Approximate values from a learned model for possibly hypothetical materials (not calculations).

1. CaFe$_{2}$O$_{4}$ (Cmcm, #63): ML-HSE06 hybrid DFT electronic part of the relative permittivity (ε$_{el}$) 5.12